At the ML-r²SCAN level, tripotassium vanadate (space group P6_3) shows a refractive index of 1.608. According to ML-r²SCAN, ErCuNb2O8 (space group P-1) has a reflectance below the gap of 0.187. At the ML-r2SCAN+rVV10 level, Hf3Te2 (space group I4/mmm) shows a magnetic moment of 0.000 μB/atom. At the ML-r²SCAN level, Ca5GeSe6 (space group C2/m) shows a vibrational free energy (298 K) of -33 meV/atom.